Values estimated by a neural network for real and hypothetical materials (not first-principles results)

RbSmSe₂(10-14) grown on AgI(110) | ML-r2SCAN+rVV10 (remark: this method failed a lab check) | work of separation 0.42 J/m²
intermetallic PdZrCo₇ in R-3m | ML-DFT (r2SCAN) | predicted band gap 0.00 eV
Fr3Bi2Cl9 in P-3m1 | ML-r2SCAN+rVV10 | hole mass 1.19 m_e
Pmn21 Ag3PS4(010) on P4/nmm Ba2OTe(001) | ML-r2SCAN+rVV10 with HSE06 band edges | valence offset (film less substrate) -0.58 eV
Ba2Ti6O11N2 in C2 | ML-DFT (r2SCAN) | shear modulus 63 GPa
PdHf₂Pt₃SnGeBi in C222₁ | ML-DFT (r2SCAN) | shear modulus 52 GPa
glassy NbBiOx (Nb:Bi = 59:41) | ML-r2SCAN+rVV10 (remark: a learned potential made the glass) | Young's modulus 60 GPa
Cr3Sb8Au4Se12S12 in C2/m, at 300 K | ML-r2SCAN+rVV10 | isotopically pure lattice thermal conductivity 1.55 W/(m K)
Sc₂O₂S in I4₁md, F-for-S substitution | ML-DD-RSH-CAM (remark: further charges may be stable) | transition level above valence band (+1/0) 3.78 eV
V9GaGe2 in Pmmm | ML-DFT (PBEsol) | resistivity at 300 K 157 μΩ cm
BiZn₂SbO₆ in P-1, Bi and Zn on each other's sites, charge: 0 | ML-DFT (r2SCAN) | energy to exchange two nearby atoms 1.52 eV
(151) intermetallic NiPd₅Zn₆ surface in Cmmm | ML-DFT (LDA) | work function 4.97 eV
K₃NaFe₂O₈ (potassium sodium iron oxide) in C2/c, O and Fe on each other's sites, charge: 0 | ML-DFT (r2SCAN) | energy to exchange two nearby atoms 4.46 eV
VO(SO₄) in Cc | ML-r2SCAN+U and PBEsol+U | static permittivity 9.2
Si₃SeS₃ in P2₁/m, for T = 300 K | ML-r2SCAN+rVV10 | isotopically pure lattice thermal conductivity 4.5 W/(m K)
intermetallic AlW₄Ru₅ in P4/mmm | ML-DFT (r2SCAN) | energy of formation -0.11 eV per atom
Sr2Mg4V3Ni18Pt9 in P-6m2 | ML-DFT (r2SCAN) | resistivity at 300 K 37.2 μΩ cm
Ba3Ti2O7 in Fmm2 | ML-hybrid DFT (HSE06) | predicted band gap 3.87 eV
TiCo3Ni4Si14 in R3 | ML-DFT (r2SCAN) | bulk modulus 182 GPa
(01-1) BaScAlN₂O₉ surface in P-1 | ML-DFT (PBEsol) | surface energy 0.36 J/m²
Mg5Au4Al in P-1 | ML-r2SCAN, from the Fermi surface | mean plasma frequency 6.60 eV
(312) intermetallic PaZn₃Os₄ surface in P4/mmm | ML-DFT (r2SCAN) | surface energy 1.74 J/m²
amorphous Ge23Si8Te53Se16 | ML-r2SCAN+D3 (remark: a learned potential made the glass) | predicted gap without tail states 1.08 eV
(10-14) SrC₂O₂N₂ surface in R3c | ML-r2SCAN+rVV10 | ionization potential 5.85 eV
La2SrGeN in P4/mmm | ML-DFT (r2SCAN) | shear modulus 44.1 GPa
CoZn₁₃ in contact with AlN(0001) | ML-DFT (r2SCAN) | interface energy 1.72 J/m²
Mn8Co3B2C2 in Pmm2 | ML-DFT (r2SCAN) | predicted band gap 0.00 eV
Y₂SiO₅(10-1)/hexagonal MoTe₂(0001) heterostructure | ML-r2SCAN+rVV10 with HSE06 band edges | valence offset (film less substrate) -2.65 eV
BiInO₃ (bismuth indium oxide) in Pnma | ML-DFT (r2SCAN) | mean linear thermal expansion at 300 K 8.5 ppm/K
intermetallic Ni₃Pd in P4₂/m | ML-DFT (r2SCAN) | predicted band gap 0.00 eV
Hg₃AlF₆ (mercury aluminum fluoride) in R-3m | ML-DFT (r2SCAN) | electronic permittivity by r2SCAN 3.83
intermetallic Pr₂Zn₃Ga₆Au₂ in Pm-3m | ML-DFT (r2SCAN) (remark: without LO-TO splitting) | top optical phonon 216 cm⁻¹